Estimates, from a fitted model

Columns: ML-estimated shear modulus [GPa]; ML-estimated hardness [HV]; ML-estimated bulk modulus [GPa]; ML-estimated formation energy [eV/at.]; ML-estimated Young's modulus [gigapascals]
Nb9Se25V: 22.8, 304, 41.4, -0.76, 58
Zn0.74Fe0.18Mg0.048Ni0.032Al2O4: 102, 1368, 212, -3.0, 260
Ba3.98Sr0.02Eu4Zn3PtO15: 48.2, 716, 119, -2.7, 130
Ga0.94Sb0.06: 24.5, 240, 59, -0.04, 66
GdV2Zn10: 55, 466, 98, -0.21, 140
cubic perovskite KCaF3: 28.3, 95, 50, -3.7, 70
Dy2CaB2Se7: 22.6, 322, 50, -1.3, 57
Zr3CuSi2: 85, 1138, 138, -0.8, 210